Estimates, from a fitted model

ML-estimated elastic constant C44 [GPa]
germanium antimonide is 26.2
Hf3Bi is 45.9
Eu$_{2}$Ag$_{3}$I$_{7}$ is 6.7
Mn$_{0.13}$Fe$_{0.87}$ is 119
NaTaSe$_{3}$ is 12.9
Ga$_{0.04}$Rh$_{1.96}$SeO$_{6}$ is 76
CsKCl2 is 5.3
ordered Cs$_{0.5}$Rb$_{0.5}$Cl is 5.6
Nd$_{3}$In$_{5}$O$_{12}$ is 65
Zn$_{0.25}$Ga$_{0.75}$Ag is 31.3
silver metaborate is 23.0
Pd$_{2.9492}$Al$_{0.8543}$Ga$_{0.0545}$Be$_{0.142}$ is 84
Li$_{0.98}$Na$_{0.02}$IO$_{3}$ is 18.3
Pb(WO$_{4}$)$_{2}$ is 34.2
KCl$_{0.1}$Br$_{0.9}$ is 5.4
MgCu$_{2}$F$_{6}$ is 47.2
MnP2 is 113
V$_{0.8}$Ta$_{0.2}$ (Im-3m, #229) is 43.4
Ni$_{10}$Ge$_{7}$ is 62
Ca$_{0.3}$Y$_{0.22}$F$_{2.7}$ is 7.9
ZnSi is 41.6
KAgSO$_{4}$ is 10.9
Nb$_{2.61}$Fe$_{10.39}$ is 92
magnesium chloride fluoride is 24.0
Ni$_{54}$V$_{23}$Ga$_{23}$ is 112
Pr$_{21}$Fe$_{8}$Sb$_{7}$C$_{12}$ is 36.1
Ag0.9Au0.1 is 48.5
Co$_{0.92}$Ni$_{0.08}$ (Im-3m, #229) is 120
Rb$_{2}$SeBr$_{6}$ is 9.4
GaI is 12.6
Zr$_{4}$SO$_{7}$ is 80
Ru3N is 97